1L-ZrSe2/PtTe | ML-r²SCAN+rVV10 | unrelaxed work of separation: 0.30 J/m²
1L-ZrSe2/NbS2 | ML-r²SCAN+rVV10 | unrelaxed work of separation: 0.27 J/m²